- CuMnO6Zr2 (#146): ML-r²SCAN+U shear modulus 50 GPa
- Mn2Ce2Bi2Mo (I4/mmm): ML-HSE06 hybrid DFT predicted band gap 0.0 eV
- Zn2SeS (I-42d), (102) surface: ML-r2SCAN meta-GGA ionization energy 6.1 eV
- P63/mmc Ti(0001) on P-3m1 Ta2C(0001), fit 2: ML-r²SCAN+rVV10 (remark: this method failed a lab check) work of separation 5.4 J/m²